Rough figures, taken from calculations and perturbed at random

approximate HSE06 predicts that tantalum replacing hafnium next to carbon replacing oxygen in m-hafnium oxide has a pair binding energy for C_O•• + Ta_Hf• ⇌ (C_O-Ta_Hf)••• (energy cost of separating the pair) of -0.13 eV.